Estimates, from a fitted model

For each compound: ML-estimated volume per atom [Å³ per atom]; ML-estimated formation enthalpy [eV/atom]
AmF2 15.86, -3.8
monoclinic Rb2NpGe2O9 (P21/c) 17.12, -2.3
U2IrIn8 23.7, -0.31
UBi2Se6 27.4, -0.68
LiUO2 12.29, -3.0
U3Sn14B6Ru15 16.56, -0.32
UInCu2 18.13, -0.14
Ca3Np2C6 16.24, -0.29
Na4U5O17 14.10, -3.0
Co2NpSe8Cl16 27.5, -0.79
Zr2Ta6NbPo2 20.2, -0.30
Rb5ThAs3S12 29.7, -1.0
LiNpCO5 12.97, -2.5
Sr2PrPaO6 15.84, -3.6
UPB2AsO11 13.33, -2.5
Tb4Am2O11 13.36, -3.5